Formula; Space group; System; Method; Remark; Result
amorphous NbScO4 on 3C-SiC; -; -; ML-r2SCAN with hybrid band edges; "a learned potential made the glass; this method failed a lab check"; barrier height for electrons going from 3C-SiC to NbScO₄ 1.2 eV
Sc₃Tl₂ (101̄1); #164; -; ML-r2SCAN; -; work function Φ 3.5 eV
B₆Ca₃Cd₃LaO₁₈Y (113); #2; -; an ML model of the study of adsorption in HSE06+D4 (starting from r2SCAN's structures); -; Cl adsorption energy (HSE06+D4) 0.2 eV
Se₆TaZr₂; #12; selenium hopping between interstitial positions, path: the easiest; ML-r2SCAN+rVV10 on a learned potential's paths; -; migration barrier 0.5 eV
Lu₃Pt/a-Al₂O₃ stack, with 2 interfacial O atoms per nm²; -; -; ML-r2SCAN; a learned potential made the glass; rigid work of separation 3.8 J/m^2
Ru₆Ta₅Ti (100); #71; -; ML-r2SCAN; -; γ_surf 2.4 J/m^2
BL GaGeTe₃; -; -; ML-r2SCAN+rVV10; this method failed a lab check; reversible work of separation per unit interface area 0.27 J/m^2
Ag₂O₆PbTe (110); #13; -; ML-r2SCAN; -; ionization energy 6.2 eV
melt-quenched amorphous Ge₁₈Sb₅₆Te₂₆ (at.%); -; -; ML-r2SCAN with HSE06's shift; "a learned potential made the glass; this method failed a lab check"; estimated optical gap E_opt from Tauc extrapolation 0.3 eV
S₄SnTl₄; #205; -; ML-r2SCAN+rVV10; -; average lattice thermal conductivity κL at 300 K without isotope scattering (Boltzmann transport equation, r2SCAN) 0.4 W/m-K
C₄Lu₃O₁₄Tm; #227; -; ML-r2SCAN; -; bulk modulus 159 GPa
PbSnO3/SrHf0.25Sn0.75O3 on La0.5Y0.5LuO3(001); -; -; an ML model of a dielectric-dependent hybrid with spin–orbit coupling; this method failed a lab check; barrier height for electrons going from PbSnO₃ to SrHf₀.₂₅Sn₀.₇₅O₃ 1.1 eV